# Values estimated by a neural network

formula; theory; remark; predicted Tauc band gap [eV]
amorphous Si93Nb7 oxynitride with 65% N; ML-r2SCAN with HSE06's shift; "a learned potential made the glass; this method failed a lab check"; 3.55